Crystal & Space group & System & Theory & Remark & Result \\
\hline
Cr3Si-type Ta3Pt & - & Pt–Ta antisite pair, charge: 0 & ML-r2SCAN & - & energy to exchange two nearby atoms 0.92 eV \\
amorphous Mg71P29 oxide & - & - & ML-r2SCAN+rVV10 & a learned potential made the glass & density 2.97 g/cm³ \\
SrCu2O2(100)/Ho2O3(110) heterointerface & - & - & ML-r2SCAN+rVV10 with HSE06 band edges & 4f levels left out & valence offset (film less substrate) 1.74 eV \\
InN(11-20) covered by Nb2Se3(10-1) & - & - & ML-r2SCAN+rVV10 & this method failed a lab check & work of separation 0.78 J/m² \\
Ga0.4375Al0.5625P–Mg0.0625Zn0.9375Se heterointerface, strained to GaAs0.34P0.66 (110) & - & - & ML-HSE06 + SOC & this method failed a lab check & hole barrier from the first layer into the second 0.13 eV \\
Lu2Sn2O7(110)/Ba4Sb2O(001) heterointerface & - & - & ML-r2SCAN+rVV10 with HSE06 band edges & - & valence offset (film less substrate) -3.53 eV \\
Mg3Ni4 & Immm & - & ML-MS2 & - & formation energy -0.08 eV/atom \\
amorphous 64.9SiO2–29.1Al2O3–6.1Ta2O5 (mol%) & - & - & ML-r2SCAN & a learned potential made the glass & predicted gap with tail states 4.10 eV \\
bcc titanium & - & Sb at infinite dilution & ML-r2SCAN & - & heat of solution from its element -1.57 eV \\
W60Ti22Al18 amorphous alloy & - & - & ML-r2SCAN & a learned potential made the glass & formation energy 0.18 eV/atom \\
monoclinic Sr2Sn2As3P & C2 & - & ML-r2SCAN and r2SCAN+rVV10 & - & static dielectric constant 18.5 \\
tetragonal Be2SiGeP4 & I-42m & - & ML-HSE06 & - & predicted band gap 1.35 eV \\
Ba2Np3S8 & C2/m & (20-1) surface, from the bulk band edges & ML-HSE06 & - & ionization energy 5.57 eV \\
In0.125Ga0.875As0.125Sb0.875–AlSb0.75As0.25 heterointerface, strained to In0.375Ga0.625Sb (001) & - & - & ML-HSE06 + SOC & this method failed a lab check & hole barrier from the first layer into the second 0.46 eV \\
monoclinic Pb8Ti15TcO39N & Cm & - & ML-r2SCAN & - & formation energy -2.68 eV/atom \\
Au2B & I4/mcm & (312) surface & ML-r2SCAN & - & work function 5.06 eV \\
rhombohedral Pb2ScOsO6 & R3 & (10-14) surface & an ML model of the study of adsorption in HSE06+D4 (starting from r2SCAN's structures) & - & adsorption energy of OH by HSE06+D4 -0.49 eV \\
monolayer PdS2 on Ni(100) & - & - & ML-r2SCAN+rVV10 with HSE06 band edges & this method failed a lab check & electron barrier 0.80 eV \\
monoclinic HfZr9NbInC2 & Cm & - & ML-PBEsol & - & shear modulus 51 GPa \\
As(0001)/PtTe2 monolayer contact & - & - & ML-r2SCAN+rVV10 & - & unrelaxed work of separation 0.30 J/m² \\
BaS(100)/BaO2(001) heterointerface & - & - & ML-r2SCAN+rVV10 with HSE06 band edges & - & valence offset (film less substrate) 0.80 eV \\
Cu3Ni9As2P4 & P-3m1 & - & ML-r2SCAN+rVV10 & - & plasma frequency 4.02 eV \\
SrCaPdO4 & P21/m & (001) surface & ML-r2SCAN+rVV10 & - & surface energy 1.01 J/m2 \\
orthorhombic DyCo(CN)6·4H2O & Cmcm & - & ML-r2SCAN+rVV10 & - & hole mass 4.3 m_e \\